Surrogate-model predictions for materials that may not exist.

| compound | symmetry | theory | electron effective mass [m_e] |
|---|---|---|---|
| Ba4Bi2O9 | P-1, #2 | ML-DFT (r2SCAN) | 0.6 |